Estimates, from a fitted model

# ML-estimated elastic constant C44 [gigapascals]; ML-estimated mean atomic volume [Å³]; ML-estimated Debye temperature [K]
Ta0.29Mo0.71 [Im-3m] = 99 16.18 391
PbMg0.54Nb0.46O3 = 72 12.96 344
Ce$_2$Co$_3$Pt$_{14}$ = 76 15.95 247
MoTaAu = 78 16.72 277
GeBe5 = 82 9.84 781
SnTe$_2$ = 17.1 31.5 153
MnZn6O8 = 63 10.60 456
V$_{0.1}$Ti$_{0.9}$ = 47.4 17.20 330
GaAsS4 = 21.4 23.6 239
Tl3SbSe3 = 8.5 29.5 107
Mn$_{2.8}$Ga$_{0.95}$Si$_{0.05}$ [No. 139] = 72 13.63 389
Cd$_2$Si = 33.2 21.9 273
Ga$_2$AgBr$_7$ = 5.6 32.0 120
CeCuPb = 38.4 24.8 222
KLiMo$_2$O$_7$ = 14.6 14.89 290
Mg$_{0.94}$Mn$_{0.06}$O$_2$H$_2$ = 22.7 8.17 570
Fe$_{0.34}$Ti$_{0.66}$ = 46.3 14.77 435
Ca$_{0.1}$Ar$_{0.9}$ = 2.98 36.6 124
NaLiSeO$_4$ = 24.0 13.01 379
NaPH$_2$S$_4$ = 8.8 19.73 242
Gd$_2$SO$_4$ = 39.9 14.44 340
Cs$_3$TlHg$_3$Se$_6$ = 8.0 33.6 117
AlCo$_2$SbO$_6$ = 96 10.14 579
Nb0.8Mo0.2 = 30.0 17.41 290